Surrogate-model predictions

surrogate r2SCAN+rVV10 predicts that a Pm-3m MgAu(110)/P4/mmm MnPt(101) junction has an interface separation energy of 2.5 J m⁻².
surrogate r2SCAN+rVV10 predicts that a Pnma Co2Si(101)/Pm-3m HoRh(110) junction has an interface separation energy of 3.63 J m⁻².
surrogate r2SCAN+rVV10 gives an I-4 Cu2ZnSnS4(001)/I4/mmm Ca4Bi2O(001) junction an interface separation energy of 0.97 J m⁻².
surrogate r2SCAN+rVV10 predicts that Fm-3m Pt(110) on Fd-3m PrPt2(110) has an interface separation energy of 4.35 J m⁻².
surrogate r2SCAN+rVV10 predicts that an I4/mmm In(110)/I-42d CuBS2(101) junction (remark: this method failed a lab check: work of separation) has an interface separation energy of 1.08 J m⁻².
surrogate r2SCAN+rVV10 predicts that a Pnma Co2Si(001)/Pnma Ca2Ge(100) junction (remark: this method failed a lab check: work of separation) has an interface separation energy of 1.6 J m⁻².
surrogate r2SCAN+rVV10 predicts that a P6422 TaSi2(0001)/P63mc CdS(0001)A junction (remark: this method failed a lab check: work of separation) has an interface separation energy of 1.28 J m⁻².
surrogate r2SCAN+rVV10 gives a P63/mmc Sr(10-10)/P4/nmm LaOF(101) junction (remark: this method failed a lab check: work of separation) an interface separation energy of 0.76 J m⁻².
surrogate r2SCAN+rVV10 gives a Fd-3m Bi2Ru2O7(100)/Pna21 CdP2(010) junction (remark: this method failed a lab check: work of separation) an interface separation energy of 1.37 J m⁻².
surrogate r2SCAN+rVV10 gives a P3221 SiO2(01-11)/I-42d AgInSe2(110) junction an interface separation energy of 0.87 J m⁻².
surrogate r2SCAN+rVV10 gives I-42d AgGaSe2(101) on I-42d CuBSe2(101) an interface separation energy of 0.78 J m⁻².
surrogate r2SCAN+rVV10 gives a Pm-3m CsBr(110)/Fm-3m Cs2ZrCl6(110) junction an interface separation energy of 0.16 J m⁻².